NiO9P2SrV in Pnma by ML-r2SCAN+U and HSE06 => ωLO,max 1257 cm-1